These calculated values have been blurred a little, so none is exact

Task: estimate the approximate HSE06 result for one Sc atom in place of a host Si atom and B on the Si sublattice side by side in 4H-SiC.
Answer: pair binding energy (B_Si(-1) + Sc_Si(0) → B_Si–Sc_Si(-1)) 0.74 eV